{"compound": "Ag₂MgSnS₄", "space_group": "I4̄", "system": "nitrogen replacing sulfur (N_S)", "method": "ML-r²SCAN with HSE06 band edges", "remark": "further charges may be stable", "transition level above valence band (0/-1) [eV]": 0.85}
{"compound": "Be₄Te₃Se", "space_group": "P4̄m2", "system": "lithium replacing beryllium (Li_Be)", "method": "ML-HSE06 hybrid DFT", "remark": "further charges may be stable", "transition level above valence band (0/-1) [eV]": 0.07}
{"compound": "MgS", "space_group": "R3m", "system": "N on S's site", "method": "ML-HSE06 hybrid DFT", "remark": "further charges may be stable", "transition level above valence band (0/-1) [eV]": 1.31}
{"compound": "aluminum vanadate", "space_group": "P1̄", "system": "magnesium replacing aluminum (Mg_Al)", "method": "ML-r²SCAN with HSE06 band edges", "remark": "further charges may be stable", "transition level above valence band (0/-1) [eV]": 1.15}